Rough figures, taken from calculations and perturbed at random

We ran approximate HSE on the complex formed by a substitutional beryllium impurity at the boron site and a substitutional aluminum impurity at the boron site in h-BN (P63/mmc) and found that its binding energy (positive if they attract) (Al_B(0) + Be_B(0) → Al_B–Be_B(0)) is 0.53 eV. When Al on Hf's site next to Sc on Hf's site in monoclinic HfO2 (P21/c) is calculated with approximate HSE (remark: the host may rearrange around Al_Hf–Sc_Hf(0)), the binding energy (positive if they attract) (Al_Hf(0) + Sc_Hf(0) → Al_Hf–Sc_Hf(0)) is 1.77 eV. We ran approximate HSE on the complex formed by a substitutional chlorine impurity at the oxygen site and a substitutional chlorine impurity at the oxygen site in Cu2 O1 (Pn-3m) (remark: the host may rearrange around Cl_O(-1)) and found that its binding energy (positive if they attract) (Cl_O(-1) + Cl_O(+1) → Cl_O–Cl_O(0)) is 0.66 eV. We ran approximate HSE on the complex formed by a substitutional zinc impurity at the gallium site and a substitutional nitrogen impurity at the oxygen site in monoclinic Ga2O3 and found that its binding energy (positive if they attract) (Fermi level at mid-gap) is 0.16 eV. We ran approximate HSE on F on O's site next to Hf on Zr's site in monoclinic ZrO2 (P21/c) and found that its binding energy (positive if they attract) (Fermi level at the conduction band's bottom) is -0.09 eV. When the complex formed by a substitutional strontium impurity at the lanthanum site and a substitutional nitrogen impurity at the oxygen site in hexagonal La2O3 is calculated with approximate HSE (remark: the host may rearrange around N_O–Sr_La(+2); the host may rearrange around N_O(+3); N_O(+3) may not be converged), the binding energy (positive if they attract) (N_O(+3) + Sr_La(-1) → N_O–Sr_La(+2)) is 1.23 eV. When the complex formed by a silicon monovacancy and a substitutional fluorine impurity at the carbon site in 4H-SiC (P63mc) is calculated with approximate HSE (remark: v_Si can rearrange into a lower defect), the binding energy (positive if they attract) (F_C(0) + v_Si(-3) → F_C–v_Si(-3)) is 4.53 eV. When the complex formed by a substitutional zirconium impurity at the yttrium site and a substitutional zirconium impurity at the yttrium site in C-type Y2O3 is calculated with approximate HSE, the binding energy (positive if they attract) (Zr_Y(+1) + Zr_Y(+1) → Zr_Y–Zr_Y(+2)) is -0.4 eV. We ran approximate HSE on the complex formed by a substitutional hafnium impurity at the germanium site and a substitutional fluorine impurity at the oxygen site in alpha-quartz GeO2 (P3121) and found that its binding energy (positive if they attract) (F_O(+1) + Hf_Ge(0) → F_O–Hf_Ge(+1)) is 0.4 eV. We ran approximate HSE on the complex formed by an oxygen monovacancy and a substitutional lanthanum impurity at the hafnium site in Hf1 O4 Zr1 (Pc) (alloy in an ordered configuration) and found that its binding energy (positive if they attract) (La_Hf(-1) + v_O(+1) → La_Hf–v_O(0)) is 0.9 eV. We ran approximate HSE on C on N's site next to S on N's site in wurtzite AlN (P63mc) and found that its binding energy (positive if they attract) (between neutral defects) is 4.7 eV. We ran approximate HSE on Ca on Al's site next to Ge on Al's site in alpha-Al2O3 (R-3c) and found that its binding energy (positive if they attract) (Ca_Al(0) + Ge_Al(+1) → Ca_Al–Ge_Al(+1)) is 0.65 eV. When the complex formed by a substitutional tin impurity at the gallium site and a substitutional tin impurity at the gallium site in Ga1 N1 is calculated with approximate HSE, the binding energy (positive if they attract) (Sn_Ga(+1) + Sn_Ga(+1) + e⁻ → Sn_Ga–Sn_Ga(+1)) is -0.2 eV. When Y on Ti's site next to interstitial H in anatase TiO2 (I41/amd) is calculated with approximate HSE (remark: the host may rearrange around Y_Ti(+1)), the binding energy (positive if they attract) (Fermi level at the host's own trapped hole's level) is -0.19 eV. When the complex formed by a substitutional silicon impurity at the gallium site and a substitutional copper impurity at the gallium site in As1 Ga1 is calculated with approximate HSE, the binding energy (positive if they attract) (Fermi level at the conduction band's bottom) is 0.63 eV. We ran approximate HSE on the complex formed by tin at a substitutional site and oxygen at a substitutional site in diamond (C) and found that its binding energy (positive if they attract) (between neutral defects) is 3.84 eV. We ran approximate HSE on interstitial F next to interstitial H in diamond-cubic Ge (Fd-3m) and found that its binding energy (positive if they attract) (Fermi level at the valence band's top) is 0.66 eV. When the complex formed by an aluminum monovacancy and a substitutional carbon impurity at the arsenic site in Al1 As1 is calculated with approximate HSE (remark: C_As–v_Al can rearrange into a lower defect; v_Al can rearrange into a lower defect), the binding energy (positive if they attract) (C_As(-1) + v_Al(0) → C_As–v_Al(-1)) is -0.13 eV. We ran approximate HSE on the complex formed by hydrogen at an interstitial site and a silicon monovacancy in low quartz (SiO2) (remark: v_Si(-3) may not be converged) and found that its binding energy (positive if they attract) (v_Si(-3) + H_i(+1) → v_Si–H_i(-2)) is 5.51 eV. When Cl on S's site next to O on S's site in 2H-MoS2 (P63/mmc) is calculated with approximate HSE, the binding energy (positive if they attract) (Cl_S(+1) + O_S(0) → Cl_S–O_S(+1)) is 0.08 eV. When the complex formed by an indium monovacancy and a substitutional nitrogen impurity at the oxygen site in Ga1 In1 O4 Zn1 (P2/m) (alloy in an ordered configuration) is calculated with approximate HSE (remark: N_O–v_In(+4) may not be converged; N_O(+4) may not be converged; the host may rearrange around v_In(0)), the binding energy (positive if they attract) (N_O(+4) + v_In(0) → N_O–v_In(+4)) is 5.89 eV. We ran approximate HSE on the complex formed by a nitrogen monovacancy and a substitutional boron impurity at the silicon site in β-Si3N4 and found that its binding energy (positive if they attract) (B_Si(-1) + v_N(+1) → B_Si–v_N(0)) is 3.18 eV. We ran approximate HSE on the complex formed by bismuth at a substitutional site and bismuth at a substitutional site in Si and found that its binding energy (positive if they attract) (Bi_Si(0) + Bi_Si(0) → Bi_Si–Bi_Si(0)) is 0.39 eV.